| crystal | functional | remark | work of separation [J/m²] |
|---|---|---|---|
| rhombohedral Ba$_{2}$PCl (0001) with a cubic SrO (100) overlayer, fit 2 | ML-r2SCAN+rVV10 | this method failed a lab check | 0.22 |